Properties predicted by machine learning for known or invented materials (not simulated directly)

## K2Zn4Cu2Si4O15 (space group #44)
ML-r2SCAN+U and HSE06 results
high-frequency relative permittivity: 2.75

## NaNpW2O8 (space group #82), at 300 K
ML-DFT (r2SCAN) results
κ_lat without phonon-isotope scattering: 2.22 W/m-K

## LaZn5 on AlGaN2(000-1)
ML-r2SCAN with HSE06 band edges results
remark: this method failed a lab check
n-type Schottky barrier: 2.14 eV

## ordered In0.75Al0.25As (space group #215), tin dopant on an indium site (Sn_In)
ML-hybrid DFT (HSE06) results
remark: further charges may be stable
donor level (+1/0) above Ev: 1.05 eV

## amorphous Al38Si31Fe31 oxide
ML-r2SCAN+rVV10 results
remark: a learned potential made the glass
density: 3.27 g cm⁻³

## film of Ru(0001) on CaSnO3(001)
ML-r2SCAN+rVV10 results
remark: this method failed a lab check
reversible work per unit area to separate the interface into two free surfaces: 2.27 J/m²

## ZnGeP2 (space group I-42d), (110) surface
ML-RPBE results
ΔE_N (RPBE): 1.00 eV

## film of Zn(0001) on La2SiO5(−101)
ML-r2SCAN+rVV10 with HSE06 band edges results
n-type Schottky barrier: 2.67 eV